{"compound": "Ta₁₂N₁₃", "space_group": "I4̄m2", "method": "ML-r²SCAN", "predicted VBM–CBM gap [eV]": 0.00}
{"compound": "Ni₂₀Co₇Mn₈O₃₅", "space_group": "R3̄", "method": "ML-r²SCAN", "predicted VBM–CBM gap [eV]": 0.95}
{"compound": "CoWTe₄", "space_group": "P2₁/m", "method": "ML-r²SCAN+rVV10", "predicted VBM–CBM gap [eV]": 0.00}
{"compound": "Hf6OsZn2", "space_group": "P-62m", "method": "ML-r²SCAN", "predicted VBM–CBM gap [eV]": 0.00}
{"compound": "NaSr₂Sc₄Ga₂S₂", "space_group": "C2", "method": "ML-GGA-PBEsol", "predicted VBM–CBM gap [eV]": 0.00}
{"compound": "GaY₃N₄", "space_group": "Pm", "method": "ML-r²SCAN", "predicted VBM–CBM gap [eV]": 1.32}
{"compound": "Ta₂CTe", "space_group": "P6₃/mmc", "method": "ML-r²SCAN", "predicted VBM–CBM gap [eV]": 0.00}
{"compound": "Sr5O4Te", "space_group": "I-4", "method": "ML-r²SCAN", "predicted VBM–CBM gap [eV]": 2.51}
{"compound": "HfTa₂Co₂AuInSn₂", "space_group": "Imm2", "method": "ML-TASK", "predicted VBM–CBM gap [eV]": 1.02}
{"compound": "LiVS₂", "space_group": "R3m", "method": "ML-GGA-PBEsol", "predicted VBM–CBM gap [eV]": 0.08}
{"compound": "CuIn₃P₂Te₂", "space_group": "Cmm2", "method": "ML-r²SCAN", "predicted VBM–CBM gap [eV]": 0.34}
{"compound": "La₂Pt₃AlGe₄", "space_group": "P4̄m2", "method": "ML-r²SCAN", "predicted VBM–CBM gap [eV]": 0.00}
{"compound": "Eu₆Ge₁₃Te₄S₁₂", "space_group": "P2₁/m", "method": "ML-r²SCAN+rVV10", "predicted VBM–CBM gap [eV]": 0.00}
{"compound": "Sc₅Ta₃SnO₁₆", "space_group": "P2₁/c", "method": "ML-r²SCAN+rVV10", "predicted VBM–CBM gap [eV]": 2.37}
{"compound": "MoO₄", "space_group": "I4̄3m", "method": "ML-GGA-PBEsol", "predicted VBM–CBM gap [eV]": 1.73}
{"compound": "Mg₃TeO₆", "space_group": "P2₁/c", "method": "ML-r²SCAN", "predicted VBM–CBM gap [eV]": 4.02}